Formula & Functional & Remark & Result \\
\hline
In0.875Ga0.125As0.4375P0.5625/In0.375Ga0.625As0.5625Sb0.4375 on AlAs0.3125Sb0.6875(001) & ML-HSE06 with spin–orbit coupling & this method failed a lab check & electron barrier from In0.875Ga0.125As0.4375P0.5625 into In0.375Ga0.625As0.5625Sb0.4375 0.10 eV \\
GaAs1−xSbx (x = 0.9375)/InxAl1−xAs (x = 0.9375) on a (001) GaAs substrate & ML-HSE06 with spin–orbit coupling & this method failed a lab check & electron barrier from GaAs0.0625Sb0.9375 into In0.9375Al0.0625As -0.65 eV \\